Predictions of a model fitted to DFT for possibly hypothetical materials.

With ML-DFT (r2SCAN), we obtain for La5Sc2Ag19 in P-1 an ωp of 2.63 eV.

Calculations on ZnCa in #225 with ML-r2SCAN+rVV10 yield an ωp of 6.32 eV.

With ML-DFT (r2SCAN), we obtain for N4Zn2B3 in #38 an ωp of 3.25 eV.

With ML-DFT (r2SCAN), we obtain for Sr2Cu4Au3 in #12 an ωp of 4.72 eV.